Output of a DFT surrogate for known or invented materials

Q: What does ML-r2SCAN meta-GGA give for tetragonal barium iron protactinium oxide (Ba2FePaO6) (space group No. 87)?
A: The phonon contribution to the Helmholtz free energy (T = 298 K) is 9 meV atom⁻¹.

Task: estimate the ML-r2SCAN+rVV10 result for trigonal calcium zinc cobalt antimonide (CaZn2CoSb4) (space group No. 164).
Answer: phonon contribution to the Helmholtz free energy (T = 298 K) -44 meV atom⁻¹

Q: What does ML-r2SCAN+rVV10 give for orthorhombic B3Sb3Te6As4 (space group No. 44)?
A: The phonon contribution to the Helmholtz free energy (T = 298 K) is -22 meV atom⁻¹.

Q: What does ML-r2SCAN meta-GGA give for hexagonal hafnium cobalt germanide (Hf2CoGe2) (space group No. 194)?
A: The phonon contribution to the Helmholtz free energy (T = 298 K) is -23 meV atom⁻¹.

Q: What does ML-r2SCAN meta-GGA give for hexagonal Mn6Ge2C (space group No. 189)?
A: The phonon contribution to the Helmholtz free energy (T = 298 K) is 5 meV atom⁻¹.

Task: estimate the ML-r2SCAN meta-GGA result for hexagonal Zn3La3(NdO3)5 (space group No. 186).
Answer: phonon contribution to the Helmholtz free energy (T = 298 K) 14 meV atom⁻¹

Task: estimate the ML-r2SCAN meta-GGA result for tetragonal iron nickel germanide (FeNi13Ge5) (space group No. 139).
Answer: phonon contribution to the Helmholtz free energy (T = 298 K) -9 meV atom⁻¹

Q: What does ML-r2SCAN+rVV10 give for orthorhombic K9Y2In3I2Cl14 (space group No. 65)?
A: The phonon contribution to the Helmholtz free energy (T = 298 K) is -57 meV atom⁻¹.